ML-r2SCAN gives SiO2/HfO2 (amorphous, oxide dipole layer with La/Ta = 75/25) (remark: a learned potential made the glass; this method failed a lab check; the HfO2 is largely crystalline) a threshold shift of -0.50 V. ML-r2SCAN predicts that amorphous SiO2/HfO2 with an oxide layer of 75% V and 25% Pr (remark: a learned potential made the glass; this method failed a lab check; the HfO2 is largely crystalline) has a threshold shift of -0.30 V. ML-r2SCAN predicts that amorphous SiO2/HfO2 with an oxide layer of 75% Sn and 25% Ta (remark: a learned potential made the glass; this method failed a lab check; the HfO2 is largely crystalline) has a threshold shift of -0.09 V. ML-r2SCAN predicts that amorphous SiO2/HfO2 with an oxide layer of 50% V and 50% Yb (remark: a learned potential made the glass; this method failed a lab check; the HfO2 is largely crystalline) has a threshold shift of -0.12 V. ML-r2SCAN gives amorphous SiO2/HfO2 with an oxide layer of 75% Nd and 25% Sc (remark: a learned potential made the glass; this method failed a lab check; the HfO2 is largely crystalline) a threshold shift of -0.49 V. ML-r2SCAN gives amorphous SiO2/HfO2 with an oxide layer of 75% Dy and 25% Y (remark: a learned potential made the glass; this method failed a lab check; the HfO2 is largely crystalline) a threshold shift of -0.39 V. ML-r2SCAN predicts that amorphous SiO2/HfO2 with an oxide layer of 75% Ac and 25% P (remark: a learned potential made the glass; this method failed a lab check; the HfO2 is largely crystalline) has a threshold shift of -0.56 V. ML-r2SCAN predicts that SiO2/HfO2 (amorphous, oxide dipole layer with In/Ag = 75/25) (remark: a learned potential made the glass; this method failed a lab check; the HfO2 is largely crystalline) has a threshold shift of -0.48 V. ML-r2SCAN predicts that SiO2/HfO2 (amorphous, oxide dipole layer with Ca/Dy = 50/50) (remark: a learned potential made the glass; this method failed a lab check; the HfO2 is largely crystalline) has a threshold shift of -0.66 V. ML-r2SCAN gives SiO2/HfO2 (amorphous, oxide dipole layer with Be/Gd = 75/25) (remark: a learned potential made the glass; this method failed a lab check; the HfO2 is largely crystalline) a threshold shift of -0.09 V. ML-r2SCAN predicts that SiO2/HfO2 (amorphous, oxide dipole layer with Y/V = 50/50) (remark: a learned potential made the glass; this method failed a lab check; the HfO2 is largely crystalline) has a threshold shift of -0.24 V. ML-r2SCAN gives SiO2/HfO2 (amorphous, oxide dipole layer with Nd/B = 75/25) (remark: a learned potential made the glass; this method failed a lab check; the HfO2 is largely crystalline) a threshold shift of -0.48 V. ML-r2SCAN gives SiO2/HfO2 (amorphous, oxide dipole layer with Nd/Ta = 75/25) (remark: a learned potential made the glass; this method failed a lab check; the HfO2 is largely crystalline) a threshold shift of -0.43 V. ML-r2SCAN gives amorphous SiO2/HfO2 with an oxide layer of Ag, at 10.9×10¹⁴ cations/cm² (remark: a learned potential made the glass; this method failed a lab check; the HfO2 is largely crystalline) a threshold shift of -0.95 V. ML-r2SCAN predicts that SiO2/HfO2 (amorphous, oxide dipole layer with Sc/Sn = 75/25) (remark: a learned potential made the glass; this method failed a lab check; the HfO2 is largely crystalline) has a threshold shift of -0.15 V. ML-r2SCAN gives amorphous SiO2/HfO2 with a dipole layer of Ac oxide (remark: a learned potential made the glass; this method failed a lab check; the HfO2 is largely crystalline) a threshold shift of -0.60 V. ML-r2SCAN gives SiO2/HfO2 (amorphous, oxide dipole layer with V/Ag = 75/25) (remark: a learned potential made the glass; this method failed a lab check; the HfO2 is largely crystalline) a threshold shift of -0.43 V. ML-r2SCAN gives SiO2/HfO2 (amorphous, oxide dipole layer with Ba/Sm = 50/50) (remark: a learned potential made the glass; this method failed a lab check; the HfO2 is largely crystalline) a threshold shift of -1.00 V. ML-r2SCAN predicts that SiO2/HfO2 (amorphous, oxide dipole layer with Ho/Po = 75/25) (remark: a learned potential made the glass; this method failed a lab check; the HfO2 is largely crystalline) has a threshold shift of -0.66 V. ML-r2SCAN predicts that SiO2/HfO2 (amorphous, oxide dipole layer with Pa/Ta = 75/25) (remark: a learned potential made the glass; this method failed a lab check; the HfO2 is largely crystalline) has a threshold shift of -0.21 V. ML-r2SCAN gives SiO2/HfO2 (amorphous, oxide dipole layer with Ge/Mo = 75/25) (remark: a learned potential made the glass; this method failed a lab check; the HfO2 is largely crystalline) a threshold shift of -0.15 V. ML-r2SCAN gives amorphous SiO2/HfO2 with a dipole layer of In oxide (10.9×10¹⁴ cations/cm²) (remark: a learned potential made the glass; this method failed a lab check; the HfO2 is largely crystalline) a threshold shift of -0.17 V. ML-r2SCAN predicts that amorphous SiO2/HfO2 with an oxide layer of 75% W and 25% Gd (remark: a learned potential made the glass; this method failed a lab check; the HfO2 is largely crystalline) has a threshold shift of -0.22 V. ML-r2SCAN predicts that amorphous SiO2/HfO2 with an oxide layer of 75% Be and 25% P (remark: a learned potential made the glass; this method failed a lab check; the HfO2 is largely crystalline) has a threshold shift of 0.02 V.